Q: What does ML-r2SCAN+rVV10 with HSE06 band edges give for a rhombohedral MgB9N(10-11)/orthorhombic BaSiN2(010) stack?
A: The valence offset (film less substrate) is 0.21 eV.

Task: estimate the ML-r2SCAN+rVV10 with HSE06 band edges result for a brownmillerite-type Ca2Al2O5(010)/rhombohedral InF3(10-14) stack.
Answer: valence offset (film less substrate) 3.90 eV